Neither calculated nor measured, every value below is a machine-learned model's estimate of what the named method would find. Some random noise has been added.

The binding energy (positive if they attract) (between neutral defects) that ML-estimated HSE06 assigns to the Zn-Li pair (Zn_i–Li_i) in cubic In2O3 is 0.4 eV.
Next is a complex of the La_Mo substitutional defect and an extra iron atom on the monolayer at nearest-neighbour separation in monolayer MoS₂, where ML-estimated HSE06 puts the pairing energy (isolated neutral defects minus neutral pair, positive if bound) at 2.31 eV.
Applied to Nb on Zn's site next to P on O's site in wurtzite ZnO (P63mc), ML-estimated HSE06 gives the binding energy (positive if they attract) (between neutral defects) as about 2.3 eV.
The predicted binding energy (positive if they attract) (between neutral defects) for a vacancy of S next to interstitial Al in zinc-blende ZnS (F-43m), using ML-estimated HSE06, is about 3.52 eV.
For the binding energy (cost of moving the two defects far apart, all species neutral) for the nearest-neighbour pair of the oxygen adatom and substitutional beryllium on the Mo site in monolayer MoS₂, the ML-estimated HSE06 value is 1.3 eV.
Method: ML-estimated HSE06; property: binding energy (positive if they attract) (between neutral defects); structure: a molybdenum-for-germanium substitution complexed with sodium at an interstitial site (Mo_Ge–Na_i) in α-quartz germania (P3121, no. 152); value: 3.6 eV.
